tetragonal AgYTe2(100)/monoclinic YTaO4(001) stack
functional: ML-r2SCAN+rVV10 with HSE06 band edges
valence band offset E_v(AgYTe2) − E_v(YTaO4): 3.92 eV

Ca3Cu4Si4 (Immm), (011) surface
functional: ML-DFT-r2SCAN
E_vac − E_F: 2.77 eV

a-ZrO2/crystalline Ti3ZrN4 interface, with 2 interfacial O atoms per nm²
functional: ML-DFT-r2SCAN
remark: a learned potential made the glass
rigid work of separation: 3.68 J/m^2

a-Al2O3/Cr3Re interface
functional: ML-DFT-r2SCAN
remark: a learned potential made the glass; this method failed a lab check
Φ_m,eff: 4.11 eV

Rb2HgCd2Te4 (Ima2)
functional: ML-r2SCAN+rVV10
electron effective mass m*: 0.228 mₑ

NH4Br (ammonium bromide) (P-43m, No. 215)
functional: ML-r2SCAN+rVV10
ΔH_f: -0.58 eV atom⁻¹

Al1 La3 O9 Sc2 (C2/c, No. 15)
functional: ML-evGW0
predicted VBM–CBM gap: 6.52 eV

Al2 H7 K1 Np3 O16 Pa1 (P1, No. 1)
functional: ML-r2SCANh
high-frequency dielectric constant: 3.54

CoGa on AlGaSb2(001)
functional: ML-DFT-r2SCAN
areal energy density of the interface: 0.75 J/m^2

Mn2 Sn1 Sr1 (Pmmn, No. 59)
functional: ML-DFT-r2SCAN
predicted VBM–CBM gap: 0.00 eV

orthorhombic PtO2(010)/B3 AlSb(110) stack
functional: ML-r2SCAN+rVV10 with HSE06 band edges
valence band offset E_v(PtO2) − E_v(AlSb): -0.82 eV

Ca4 Mg1 N6 Si2 (Fddd, No. 70), Li(Ca)
functional: ML-r2SCAN with HSE06 band edges
remark: further charges may be stable
E(−1/0) - E_VBM: 0.50 eV